According to ML-r2SCAN+rVV10 on a learned potential's paths, vacancy-mediated vanadium self-diffusion in V2Te3 (R-3c) (path: the easiest) has a migration energy of 1.33 eV.

At the ML-r2SCAN on a learned potential's paths level, vacancy-mediated Sn self-diffusion in LaMgSn (Pnma) (path: the easiest) shows a migration energy of 1.55 eV.

At the ML-HSE06 on a learned potential's paths level, Ba hopping between interstitial positions in BaTbErS4 (C2221) (ion charge: 1, path: the easiest) shows a migration energy of 0.71 eV.

At the ML-r2SCAN on a learned potential's paths level, vacancy-mediated Ca self-diffusion in Ca2Mn2PdPtN2 (R3m) (path: the easiest) shows a migration energy of 0.97 eV.

According to ML-HSE06 on a learned potential's paths, vacancy-mediated Sr self-diffusion in SrMn(SO4)2 (I4mm) (ion charge: 2, path: the easiest) has a migration energy of 2.34 eV.

At the ML-r2SCAN on a learned potential's paths level, vacancy-mediated Mo self-diffusion in Sn2GeMo9 (R-3) (path: the easiest) shows a migration energy of 1.85 eV.

At the ML-r2SCAN on a learned potential's paths level, Np hopping between interstitial positions in KNpTaO6 (Imma) (ion charge: 2, path: the easiest) shows a migration energy of 1.94 eV.

According to ML-HSE06 on a learned potential's paths, vacancy-mediated O self-diffusion in MgSnO2 (Pca21) (ion charge: -2, path: the easiest) has a migration energy of 0.85 eV.

According to ML-r2SCAN on a learned potential's paths, Se migration by the vacancy mechanism in TeSeO4 (P42/m) (charge: 2, path: the easiest) has a migration energy of 1.44 eV.

At the ML-HSE06 on a learned potential's paths level, vacancy-mediated S self-diffusion in BaUS3 (Pnma) (ion charge: -2, path: the easiest) shows a migration energy of 0.62 eV.

According to ML-r2SCAN on a learned potential's paths, vacancy-mediated Ca self-diffusion in double perovskite Ca3WO6 (ion charge: 2, path: the easiest) has a migration energy of 1.01 eV.

At the ML-r2SCAN on a learned potential's paths level, Sc migration by the vacancy mechanism in Sc2AlLi2 (P4/mbm) (path: the easiest) shows a migration energy of 0.79 eV.

According to ML-r2SCAN on a learned potential's paths, vacancy-mediated Ti self-diffusion in Ti4CoSn (P4/mcc) (path: the easiest) has a migration energy of 0.73 eV.

According to ML-r2SCAN+rVV10 on a learned potential's paths, vacancy-mediated Ag self-diffusion in C14H14AgN5O3 (P2/c) (ion charge: 1, path: the easiest) has a migration energy of 1.70 eV.

At the ML-r2SCAN+U on a learned potential's paths level, Tl hopping between interstitial positions in TlPtPaO4 (Imma) (ion charge: 1, path: the easiest) shows a migration energy of 0.33 eV.

At the ML-r2SCAN+U on a learned potential's paths level, vacancy-mediated F self-diffusion in SrPdF6 (R-3) (ion charge: -1, path: the easiest) shows a migration energy of 0.61 eV.

According to ML-r2SCAN on a learned potential's paths, vacancy-mediated Sr self-diffusion in Sr3Mo2WO12 (P21/c) (ion charge: 2, path: the easiest) has a migration energy of 1.44 eV.

According to ML-r2SCAN on a learned potential's paths, Zr hopping between interstitial positions in ZrFe10B3 (Fm-3m) (path: the easiest) has a migration energy of 1.18 eV.

At the ML-HSE06 on a learned potential's paths level, vacancy-mediated S self-diffusion in Sr3NiAs2S2 (Cmcm) (ion charge: -2, path: the easiest) shows a migration energy of 1.85 eV.

According to ML-HSE06 on a learned potential's paths, Na hopping between interstitial positions in NaSbS3 (Pnma) (ion charge: 3, path: the easiest) has a migration energy of 0.19 eV.

At the ML-HSE06 on a learned potential's paths level, vacancy-mediated Mg self-diffusion in MgFe2O6 (P-31m) (ion charge: 2, path: the easiest) shows a migration energy of 1.91 eV.

At the ML-r2SCAN+rVV10 on a learned potential's paths level, Y hopping between interstitial positions in YF3 (Cmcm) (path: the easiest) shows a migration energy of 2.06 eV.

At the ML-r2SCAN on a learned potential's paths level, Ca hopping between interstitial positions in CaPt (Pm-3m) (path: the easiest) shows a migration energy of 0.30 eV.

According to ML-r2SCAN+rVV10 on a learned potential's paths, vacancy-mediated Y self-diffusion in YBiPdSe3 (Cmcm) (path: the easiest) has a migration energy of 1.87 eV.

According to ML-r2SCAN+rVV10 on a learned potential's paths, Ag hopping between interstitial positions in BaDyAgTe3 (Cmcm) (ion charge: 1, path: the easiest) has a migration energy of 0.73 eV.

According to ML-HSE06 on a learned potential's paths, Ba migration by the vacancy mechanism in BaTiO3 (P212121) (charge: 2, path: the easiest) has a migration energy of 1.28 eV.

At the ML-r2SCAN on a learned potential's paths level, vacancy-mediated Si self-diffusion in CaMnSiS4 (Ama2) (ion charge: 1, path: the easiest) shows a migration energy of 1.15 eV.

At the ML-r2SCAN on a learned potential's paths level, Pd migration by the vacancy mechanism in SnPd7 (P-43m) (path: the easiest) shows a migration energy of 0.82 eV.

At the ML-r2SCAN on a learned potential's paths level, vacancy-mediated Y self-diffusion in YAsO4 (P-43m) (ion charge: 3, path: the easiest) shows a migration energy of 2.59 eV.

At the ML-HSE06 on a learned potential's paths level, O migration by the vacancy mechanism in LuNbO4 (C2/m) (charge: -2, path: the easiest) shows a migration energy of 0.59 eV.

According to ML-r2SCAN on a learned potential's paths, vacancy-mediated Ca self-diffusion in BaCa6Mg6 (R3m) (path: the easiest) has a migration energy of 0.47 eV.

At the ML-HSE06 on a learned potential's paths level, vacancy-mediated Zn self-diffusion in MgZn7Se8 (F-43m) (ion charge: 2, path: the easiest) shows a migration energy of 1.17 eV.